A fitted model's guesses for possibly hypothetical materials (not first-principles results).

ML-r²SCAN predicts that HfFeGe4 (space group No. 59) has an electron-phonon resistivity at 300 K of 52 uOhm cm.
ML-r²SCAN gives CuTiS3 (space group Pnma) an electron-phonon resistivity at 300 K of 112 uOhm cm.
ML-r²SCAN predicts that ScRu6Pd4 (space group No. 187) has an electron-phonon resistivity at 300 K of 36.5 uOhm cm.
ML-r²SCAN gives In5Fe3Pd20Ru2 (space group No. 12) an electron-phonon resistivity at 300 K of 25.7 uOhm cm.
ML-PBEsol gives LuFe2B2 (space group No. 139) an electron-phonon resistivity at 300 K of 21.0 uOhm cm.
ML-r²SCAN gives Fe2Pt (space group No. 227) an electron-phonon resistivity at 300 K of 9.6 uOhm cm.
ML-r²SCAN predicts that Ca4La3Sc3Pd8 (space group No. 11) has an electron-phonon resistivity at 300 K of 69 uOhm cm.
ML-r²SCAN gives Zn3Al (space group No. 194) an electron-phonon resistivity at 300 K of 5.5 uOhm cm.
ML-r²SCAN predicts that Y7InNi7 (space group Cmmm) has an electron-phonon resistivity at 300 K of 33.4 uOhm cm.
ML-r²SCAN predicts that Rh5Ni3C4 (space group P4/mbm) has an electron-phonon resistivity at 300 K of 38.2 uOhm cm.
ML-r²SCAN predicts that Ba6Tb3In9NiGe8 (space group No. 36) has an electron-phonon resistivity at 300 K of 112 uOhm cm.
ML-PBEsol with spin–orbit coupling predicts that LaZr2Ge2 (space group No. 17) has an electron-phonon resistivity at 300 K of 145 uOhm cm.
ML-r²SCAN gives Ti6Be2C7 (space group No. 166) an electron-phonon resistivity at 300 K of 12.5 uOhm cm.
ML-PBEsol predicts that Ni3Au (space group No. 47) has an electron-phonon resistivity at 300 K of 4.03 uOhm cm.
ML-PBEsol predicts that Sr2Y6CrGe4 (space group R3m) has an electron-phonon resistivity at 300 K of 153 uOhm cm.
ML-r²SCAN gives Fe8AuB8 (space group No. 59) an electron-phonon resistivity at 300 K of 53 uOhm cm.